However they are worded, all statements below give machine-learned estimates of the named method's results, not calculations or measurements. Some random noise has been added.

Our surrogate r2SCAN meta-GGA estimate of the segregation energy (final minus initial energy as the dopant leaves the semiconductor interior for the best interface site) for sulfur substituting for Ge at the buried interface of amorphous AlLaO3-covered germanium(001) (remark: an idealized interface; a learned potential made the glass) is -1.6 eV.
System: one lithium atom in an interstitial position sitting between the titanium trialuminide film and the germanium(111) surface (remark: an idealized interface); functional: surrogate r2SCAN meta-GGA; energy of segregation (dopant at the optimal interface site minus dopant in the semiconductor): about -0.8 eV.
We report the surrogate r2SCAN meta-GGA segregation energy (minimum dopant energy over interface sites minus its energy within the semiconductor) for the cobalt interstitial at the interface between tungsten and silicon(110) (remark: an idealized interface) as -1.9 eV.
With the surrogate r2SCAN meta-GGA functional, the solute segregation energy (energy with the dopant at its preferred interface site less that with it in the semiconductor) for the yttrium monosilicide/SiGe(001) heterointerface hosting phosphorus on a host lattice site (remark: an idealized interface) works out to -1.8 eV.
In surrogate r2SCAN meta-GGA, the best-site segregation energy (interface minus semiconductor interior) associated with indium substituting for Si at the silicon(110) face beneath a layer of lutetium (hcp) (remark: an idealized interface) is about -1.6 eV.
Surrogate r2SCAN meta-GGA puts the solute segregation energy (energy with the dopant at its preferred interface site less that with it in the semiconductor) for interstitial sulfur where zirconium disilicide (C49) meets silicon(110) (remark: an idealized interface) at -2.80 eV.
For lanthanum monoselenide on silicon(111) with a single iron interstitial at the interface (remark: an idealized interface), the surrogate r2SCAN meta-GGA best-site segregation energy (interface minus semiconductor interior) is about -1.3 eV.
The surrogate r2SCAN meta-GGA data give the solute segregation energy (energy with the dopant at its preferred interface site less that with it in the semiconductor) for one iron atom in an interstitial position sitting between the nickel germanide film and the SiGe(110) surface (remark: an idealized interface) as -2.70 eV.
Q: What is the surrogate r2SCAN meta-GGA segregation energy per dopant atom for the In_Si substitutional defect sitting between the vanadium digermanide film and the SiGe(001) surface (remark: an idealized interface)? A: -0.56 eV.
For interstitial copper at the interface between amorphous Y0.6B0.4O1.5 and silicon(001) (remark: an idealized interface; a learned potential made the glass), the segregation energy at the surrogate r2SCAN meta-GGA level of theory is -0.21 eV.
The short answer is that the surrogate r2SCAN meta-GGA energy of segregation (dopant at the optimal interface site minus dopant in the semiconductor) for the nitrogen-on-Si substitution at an interface site in the strontium/silicon(110) stack (remark: an idealized interface) is about -4.20 eV.
The table lists the surrogate r2SCAN meta-GGA segregation energy per atom (most stable interface position minus a position inside the semiconductor) for beryllium on the Si sublattice located at the SiGe(110)/tungsten disilicide boundary (remark: an idealized interface) as about -0.99 eV.
The surrogate r2SCAN meta-GGA functional places the segregation energy (best interface site versus semiconductor bulk, negative values favour pile-up) for substitutional tellurium on the Si site placed at the YGa2-on-silicon(001) interface (remark: an idealized interface) at about -2.0 eV.
With surrogate r2SCAN meta-GGA, the segregation energy (negative when the best interface site is more stable than a site inside the semiconductor) for the Li_i defect at the interface between europium disilicide (ThSi2 type) and silicon(001) (remark: an idealized interface) is -1.1 eV.
